Properties predicted by machine learning for real and hypothetical materials (not simulated directly).

crystal	symmetry	case	theory	remark	formation energy with the Fermi level at midgap [eV]
Li2PdO2	Immm	N on O's site, in the growth that favours it most	ML-r2SCAN with HSE06 band edges	further charges may be stable	2.9